Machine-learning estimates, not calculations

Task: estimate the ML-estimated r2SCAN result for vacancy-mediated barium diffusion on the silicon sublattice in Si [Fd-3m] (diamond-cubic, charge state +2).
Answer: migration barrier 2.6 eV

Task: estimate the estimated r2SCAN result for vacancy-mediated iodine diffusion on the silicon sublattice in SiC [P6_3mc] (4H, charge state -1).
Answer: migration barrier 4.91 eV

Task: estimate the estimated HSE06 result for the hafnium–zirconium complex (Hf_i–Zr_Hf) in monoclinic HfO2 (remark: shallow levels aren't counted).
Answer: (3+/4+) CTL below the CBM 2.32 eV

Task: estimate the surrogate HSE06 result for the antimony–niobium complex (Sb_In–Nb_In) in c-In2O3 (remark: shallow levels aren't counted).
Answer: (2+/3+) CTL above the VBM 2.47 eV

Task: estimate the ML-predicted HSE06 result for the cobalt–beryllium complex (Co_i–Be_C) in diamond (C).
Answer: E_b (energy cost of separating the pair) for neutral pair from neutral constituents 5.86 eV

Task: estimate the estimated r2SCAN result for sulfur interstitial migration in ZrO2 [P4_2/nmc] (tetragonal, charge state -2).
Answer: migration barrier 1.31 eV

Q: What does surrogate HSE06 give for Li on Ga's site next to P on O's site in beta-Ga2O3 [C2/m] (remark: shallow levels aren't counted)?
A: The (3-/2-) CTL above the VBM is 3.83 eV.

Task: estimate the surrogate HSE06 result for Ag on Ga's site next to Ge on Ga's site in wurtzite GaN [P63mc].
Answer: E_b (energy cost of separating the pair) for E_F at the CBM 0.98 eV